Estimates for ideal, clean interfaces

* Rh(111) on Al-ended AlB2(0001) (aluminium diboride structure): estimated r2SCAN+rVV10 (remark: this method has passed no lab check, and failed one on pairs that react) W<sub>sep</sub> 5.14 J/m^2